Estimates only: a machine-learned model predicted what each named method would give, and no value below is a calculation or measurement. Some random noise has been added.

The value we adopt for the ML-r2SCAN+rVV10 work of separation of the Ag(111)-on-Ta-ended ε-TaN-type TaN(0001) interface carrying 4.3e14 H atoms per square centimetre (remark: this method has passed no lab check, and failed one on pairs that react) is 2.62 J/m2.
What does ML-r2SCAN give for the separation energy per unit area (after relaxation, impurity kept on the side that minimizes the energy) of a layer of Ir(111) on a substrate of Ru-ended caesium chloride-type RuSi(111) with 2.3 atoms/nm² of Cl sandwiched between them (remark: not checked against measurements)? about 1.6 J/m2.
For reference, the ML-r2SCAN work of separation after relaxation for the Sb(0001)/TaN-ended TaN(11-21) (ε-TaN structure) interface after the addition of 0.44 ML of Al (remark: not checked against measurements) is about 0.6 J/m².
Using ML-r2SCAN, we find that the relaxed film-substrate work of separation for the Ti(0001)/Bi2O3(-101) (bismite structure) stack with 9.1 atoms of H per square nanometre between the layers (remark: not checked against measurements) is about 3.6 J/m2.
In ML-r2SCAN, the relaxed work of adhesion associated with Rh(111) bonded to CoSi(001) (FeSi structure) with Cl at 3.1 atoms per nm² in between (remark: not checked against measurements) is 1.0 J/m².
ML-r2SCAN | a film of Au(111) on SrO-ended cubic perovskite-type SrTiO3(001) with S at 0.33 monolayer coverage at the interface (remark: not checked against measurements) | work of adhesion (energy per area to part the interface into relaxed surfaces, leaving the impurity where the energy is lower) | 0.49 J/m²
Result for Ru(0001) on Sr-ended SrSnO3(010) (orthorhombic perovskite structure) with 11.3 F atoms per square nanometre between them (remark: not checked against measurements), ML-r2SCAN level, work of separation (relaxed separated slabs minus the joined interface, per unit area, with the impurity on its preferred side): about 0.8 J/m².
Evaluating the film-substrate work of separation (including relaxation, with the impurity remaining on the surface where it is more stable) for the V(110)-on-V-ended V2AlC(0001) (211 MAX structure) interface carrying 4.4 atoms of B per square nanometre (remark: not checked against measurements) with ML-r2SCAN gives 5.5 J/m².
When La(111) on TaB(111) (CrB structure) with Cl at 1.14 monolayer coverage between them (remark: not checked against measurements) is treated with ML-r2SCAN, the separation energy per unit area (after relaxation, impurity kept on the side that minimizes the energy) is 1.44 J/m².
When the W(110)/HfC(001) (rock salt structure) boundary decorated with S at 1 monolayer coverage (remark: this method has passed no lab check, and failed one on pairs that react) is treated with ML-r2SCAN+rVV10, the relaxed interfacial work of separation is 1.3 J/m2.
We report the ML-r2SCAN+rVV10 relaxed adhesion energy (work per area to split the interface, minimized over which surface keeps the impurity) for the Mo(110)/TiN(110) (rock salt structure) interface after the addition of 0.95 ML of O (remark: this method has passed no lab check, and failed one on pairs that react) as 2.71 J/m².
For the Rh(111)/O-ended delafossite-type PtCoO2(0001) boundary decorated with 12.5 atoms of Ti per square nanometre (remark: not checked against measurements), the work of separation expected from ML-r2SCAN is 5.81 J/m².
The value we adopt for the ML-r2SCAN interfacial work of separation (both surfaces relaxed, impurity retained by the one that binds it more strongly) of TiN(001) bonded to pseudobrookite-type Ta3N5(110) with O at an areal density of 12.5 nm^-2 in between (remark: not checked against measurements) is 0.40 J/m².
With ML-r2SCAN, the work of separation after relaxation for an interface holding 1.8e14 atoms/cm² of B between Pb(001) and WO2(111) (tugarinovite structure) (remark: not checked against measurements) is 0.27 J/m2.
